Estimated by a model fitted to DFT

Task: estimate the ML-r²SCAN+rVV10 result for Bi (0001) in contact with Ti-terminated Mn5Si3-type Ti5Si3 (10−11) (remark: this method has passed no lab check, and failed one on pairs that react).
Answer: work of separation 1.65 J/m²

Q: What does ML-r²SCAN+rVV10 give for NiAl (110) [Pm-3m] on a Pt2Si (112) [I4/mmm] substrate?
A: The work of separation is 3.46 J/m².

Task: estimate the ML-r²SCAN+rVV10 result for BiOF (001) [P4/nmm] on a Rh2O3 (100) [Pbcn] substrate.
Answer: work of separation 1.57 J/m²

Task: estimate the ML-r²SCAN+rVV10 result for I4/m Ti5Se4(110) on Pm-3m Ni3Si(100).
Answer: work of separation 2.48 J/m²

Task: estimate the ML-r²SCAN+rVV10 result for CoSi2 (111) [Fm-3m] on an AgScO2 (01-12) [R-3m] substrate (remark: this method failed a lab check: work of separation).
Answer: work of separation 1.51 J/m²

Q: What does ML-r²SCAN+rVV10 give for P63/mmc YSF(10-10) on Fm-3m K2Te(110)?
A: The work of separation is 0.62 J/m².

Task: estimate the ML-r²SCAN+rVV10 result for BaCu4S3 (021) [Cmcm] on an InGaO3 (11-20) [P6_3/mmc] substrate.
Answer: work of separation 1.11 J/m²

Task: estimate the ML-r²SCAN+rVV10 result for Ba2ZnBi2 (110) [Ibam] on a PbS (111) [Fm-3m] substrate.
Answer: work of separation 0.7 J/m²

Task: estimate the ML-r²SCAN+rVV10 result for FePt (100) [P4/mmm] on a CuAu3 (111) [Pm-3m] substrate.
Answer: work of separation 3.11 J/m²

Q: What does ML-r²SCAN+rVV10 give for C (0001) [P6_3/mmc] on a TiGe2 (111) [Fddd] substrate?
A: The work of separation is 0.43 J/m².

Task: estimate the ML-r²SCAN+rVV10 result for Fm-3m ThP(100) on I4/mmm Mn2Au(110).
Answer: work of separation 1.9 J/m²

Q: What does ML-r²SCAN+rVV10 give for Fm-3m Au(110) on Fm-3m Pt(100)?
A: The work of separation is 3.25 J/m².